Rough figures, taken from calculations and perturbed at random

When the Al_Ga–C_O pair in beta-gallium(III) oxide [C2/m] is calculated with approximate HSE06 (remark: Al_Ga–C_O(+2) has rearranged away from the named sites; the host may rearrange around Al_Ga–C_O(+2); the host may rearrange around C_O(+2)), the E_bind for Al_Ga× + C_O•• → (Al_Ga-C_O)•• (positive = bound) is 0.12 eV. We ran approximate HSE06 on C migration by the interstitial mechanism in Si [Fd-3m] (diamond-cubic, charge 0) and found that its migration barrier in all three dimensions is 0.5 eV. We ran approximate HSE06 on the Ga_Al–Ge_Al pair in α-aluminum oxide [R3̄c] and found that its E_bind for Ga_Al× + Ge_Al• → (Ga_Al-Ge_Al)• (positive = bound) is -0.12 eV. When the Al_Zr–Ge_Zr pair in monoclinic zirconium dioxide is calculated with approximate HSE06, the trap depth Ec − Et (-1/-3) is 1.05 eV. We ran approximate HSE06 on the P_S–P_S pair in molybdenite (molybdenum disulphide) [P6₃/mmc] (remark: P_S–P_S(0) has its parts in two layers; P_S–P_S(-1) has its parts in two layers) and found that its trap depth Ec − Et (0/-1) is 1.38 eV. When Pt interstitial migration in hexagonal gallium(III) nitride [P6₃mc] (wurtzite, q=0) is calculated with approximate r2SCAN, the migration energy in the (0 0 1) plane is 0.97 eV. When Al migration by the interstitial mechanism in CaF2 [Fm-3m] (fluorite-type, charge +1) is calculated with approximate HSE06, the migration barrier in all three dimensions is 1.52 eV. We ran approximate HSE06 on the N_O–V_O pair in zircon (ZrSiO₄) and found that its trap level Et − Ev (-1/-3) is 6.83 eV. When Cr migration by the vacancy mechanism in Ir [Fm-3m] (fcc, on Ir's site, paired with a vacancy of Ir) is calculated with approximate r2SCAN, the migration barrier in all three dimensions is 2.44 eV. We ran approximate HSE06 on the P_Si–V_Si pair in β-silicon nitride (remark: the host may rearrange around P_Si–v_Si(0); P_Si–v_Si can rearrange into a lower defect; v_Si can rearrange into a lower defect) and found that its E_bind for neutral pair from neutral constituents (positive = bound) is 4.98 eV. We ran approximate HSE06 on the Hᵢ–Hᵢ pair in zincblende indium(III) phosphide [F4̄3m] and found that its E_bind for Hᵢ′ + Hᵢ• → (Hᵢ-Hᵢ)× (positive = bound) is 2.08 eV. We ran approximate HSE06 on the Hᵢ defect in cubic boron nitride [F4̄3m] and found that its trap level Et − Ev (0/-1) is 3.87 eV. When the Ti_In–Oᵢ pair in cubic indium(III) oxide is calculated with approximate HSE06, the trap level Et − Ev (+1/-1) is 2.22 eV. When the Al_Sn–F_O pair in cassiterite (stannic oxide) is calculated with approximate HSE06, the E_bind for neutral pair from neutral constituents (positive = bound) is 3.06 eV. We ran approximate HSE06 on the O_C defect in 4H-silicon carbide and found that its trap level Et − Ev (+1/0) is 2.16 eV. We ran approximate HSE06 on the Oᵢ–Oᵢ pair in polar orthorhombic hafnia [Pca2₁] and found that its trap level Et − Ev (0/-2) is 2.31 eV. When P interstitial migration in cubic yttria [Ia3̄] (bixbyite, q=+5) is calculated with approximate HSE06 (remark: r2SCAN's barrier changed by -0.50 eV from the smaller supercell to the larger, so it may not be converged in the cell's size), the migration barrier in all three dimensions is 2.52 eV. When the Se_As–Se_As pair in zincblende gallium(III) arsenide [F4̄3m] is calculated with approximate HSE06 (remark: the host may rearrange around Se_As–Se_As(0); at or just beyond a band edge in HSE06), the trap level Et − Ev (+2/0) is 1.63 eV. We ran approximate HSE06 on the V_O defect in α-stannous oxide and found that its trap level Et − Ev (+2/0) is 0.38 eV. When the N_O–N_O pair in hexagonal lanthana [P3̄m1] is calculated with approximate HSE06 (remark: a level of N_O–N_O may be missing), the E_bind for neutral pair from neutral constituents (positive = bound) is 1.32 eV. When the F_O–F_O pair in sinoite (disilicon dinitride oxide) is calculated with approximate HSE06, the trap level Et − Ev (0/-2) is 4.85 eV. We ran approximate r2SCAN on Hf interstitial migration in cubic scandia [Ia3̄] (bixbyite, q=+4) (remark: In r2SCAN another form that isn't compact lies up to 0.1 eV below the one that the barrier counts from) and found that its migration barrier in all three dimensions is 2.92 eV. We ran approximate HSE06 on the N_O–N_O pair in quartz-type germania and found that its trap level Et − Ev (0/-2) is 4.24 eV. We ran approximate HSE06 on the Cl_O–Zn_Cu pair in cuprite copper(I) oxide (remark: Cl_O–Zn_Cu(+2) is lower with its parts further apart) and found that its E_bind for p-type limit, EF = Ev (positive = bound) is -0.85 eV.